compound & space group & functional & hole effective mass mh* [m_0] \\
\hline
Y4C2SeS & P-6m2 & ML-r2SCAN & 0.47 \\